A fitted model's guesses for known or invented materials (not simulated directly):

| formula | symmetry | method | ρλ [×10⁻¹⁶ Ω m²] |
|---|---|---|---|
| IrTi3In8 | P3m1 | ML-r2SCAN | 37.5 |
| Hf3Fr5 | P4/mmm | ML-r2SCAN | 53.3 |